Formula & Method & Electron barrier height [eV] \\
\hline
interface between Ag (001) and lithium niobate-type LiTaO3 (11−20) & ML-r2SCAN+rVV10 with HSE06 band edges & 1.1 \\
interface between Re (0001) and wurtzite-type ZnO (11−20) & ML-r2SCAN+rVV10 with HSE06 band edges & 0.0 \\
Pd(001) on ZnO(11−20) (wurtzite structure) & ML-r2SCAN+rVV10 with HSE06 band edges & 0.5 \\
interface between Ga (010) and K2NiF4-type Sr2TiO4 (001) & ML-r2SCAN+rVV10 with HSE06 band edges & 0.3 \\
interface between TiAl (101) and scheelite-type BaWO4 (001) & ML-r2SCAN+rVV10 with HSE06 band edges & 1.4 \\
interface between CuPd (110) and wolframite-type InTaO4 (010) & ML-r2SCAN+rVV10 with HSE06 band edges & 2.2 \\
CuZn(110) on ZrO2(111) (baddeleyite structure) & ML-r2SCAN+rVV10 with HSE06 band edges & 1.3 \\
interface between Co (0001) and Ti-terminated orthorhombic perovskite-type CaTiO3 (010) & ML-r2SCAN+rVV10 with HSE06 band edges & 0.5 \\
interface between K (110) and TiO2-terminated cubic perovskite-type BaTiO3 (001) & ML-r2SCAN+rVV10 with HSE06 band edges & -0.3 \\
Sn(100) on TiO2-ended BaTiO3(001) (cubic perovskite structure) & ML-r2SCAN+rVV10 with HSE06 band edges & 0.0 \\
interface between In (101) and thortveitite-type Sc2Si2O7 (110) & ML-r2SCAN+rVV10 with HSE06 band edges & 1.6 \\
interface between Sb (0001) and rutile-type MgF2 (110) & ML-r2SCAN+rVV10 with HSE06 band edges & 2.9 \\
interface between CoAl (110) and wolframite-type MgWO4 (−111) & ML-r2SCAN+rVV10 with HSE06 band edges & 0.8 \\
interface between AgMg (110) and TiO2-terminated cubic perovskite-type BaTiO3 (001) & ML-r2SCAN+rVV10 with HSE06 band edges & -0.1 \\
interface between Cu (111) and orthorhombic perovskite-type CaZrO3 (001) & ML-r2SCAN+rVV10 with HSE06 band edges & 1.9 \\
interface between Cu (001) and Si3N4 (10−10) (α-silicon nitride type) & ML-r2SCAN+rVV10 with HSE06 band edges & 4.0 \\
interface between Pt (111) and rock salt-type LiCl (110) & ML-r2SCAN+rVV10 with HSE06 band edges & 4.7 \\
interface between Mo (110) and β-NaFeO2-type MgSiN2 (100) & ML-r2SCAN+rVV10 with HSE06 band edges & 2.8 \\
interface between Ga (010) and Al2O3 (01−12) (corundum type) & ML-r2SCAN+rVV10 with HSE06 band edges & 3.9 \\
interface between Rh (111) and orthorhombic perovskite-type LaScO3 (001) & ML-r2SCAN+rVV10 with HSE06 band edges & 2.8 \\
interface between Zn (0001) and rutile-type ZnF2 (100) & ML-r2SCAN+rVV10 with HSE06 band edges & 0.4 \\
Co(0001) on Mg2SiO4(100) (olivine structure) & ML-r2SCAN+rVV10 with HSE06 band edges & 3.5 \\
interface between Co (0001) and BN (0001) (layered boron nitride type) & ML-r2SCAN+rVV10 with HSE06 band edges & 3.3 \\
interface between Zr (0001) and pseudobrookite-type Ta3N5 (011) & ML-r2SCAN+rVV10 with HSE06 band edges & 0.2 \\